{"compound": "Rh1 Zr1", "space_group": "Pnma, no. 62", "method": "ML-r²SCAN", "cohesive energy [eV atom⁻¹]": 6.45}
{"compound": "Se3 Si2 Te1", "space_group": "P4₂nm, no. 102", "method": "ML-r²SCAN+rVV10", "cohesive energy [eV atom⁻¹]": 3.67}
{"compound": "Co2 Ru9 W1", "space_group": "R3m, no. 160", "method": "ML-r²SCAN", "cohesive energy [eV atom⁻¹]": 6.08}
{"compound": "B2 Co5 Ga1 Ti2", "space_group": "P4/mbm, no. 127", "method": "ML-r²SCAN", "cohesive energy [eV atom⁻¹]": 5.32}
{"compound": "Cd1 Cu4 Fe1 In2 O8", "space_group": "P-4, no. 81", "method": "ML-r²SCAN", "cohesive energy [eV atom⁻¹]": 4.20}
{"compound": "As4 Ge1 Si3 V4", "space_group": "P222₁, no. 17", "method": "ML-r²SCAN", "cohesive energy [eV atom⁻¹]": 4.38}
{"compound": "Fe4 Hf3 Sb4", "space_group": "Pm, no. 6", "method": "ML-r²SCAN", "cohesive energy [eV atom⁻¹]": 4.62}
{"compound": "Na₃P₃O₉·6H₂O", "space_group": "P-1, no. 2", "method": "ML-r²SCAN+rVV10", "cohesive energy [eV atom⁻¹]": 4.29}